Estimates, from a fitted model

For each compound: ML-estimated lattice component of the thermal conductivity [W/(m K)]; ML-estimated formation enthalpy [eV atom⁻¹]; ML-estimated coefficient of thermal conductivity [W/(m K)]; ML-estimated Debye temperature θ_D [K]
CoTaSi = 19.7 -0.67 9.1 477
RuGe0.21Sb2Te0.79 = 1.38 -0.29 2.03 252
EuNiSO = 4.11 -1.91 3.32 276
Mg2YbAs2 = 3.98 -1.07 3.57 309
PdBi2Zn = 1.31 -0.24 18.5 159
RuGe0.16Sb2Te0.84 = 1.30 -0.29 2.04 247
PrNi0.474S0.316Bi1.98 = 1.17 -0.82 7.7 174
Ca0.98Fe3.96In0.04Sb12.08 = 1.56 -0.19 1.74 293
ReCeSr2O6 (#225) = 2.48 -2.91 2.12 376
Y0.92Tm0.08Os2 = 6.8 -0.25 9.5 278
In2Si2Sn2S9 = 1.25 -0.69 1.04 233
Zn2Cs2N3 = 1.62 -0.14 1.75 198
SnTaSe (#216) = 3.47 -0.42 6.9 235
RhTlPr = 2.09 -0.57 11.4 186
Ag3BP2 = 1.19 0.03 3.01 216
La0.89Fe3.75Mn0.25Sb12.02 = 1.40 -0.22 1.68 300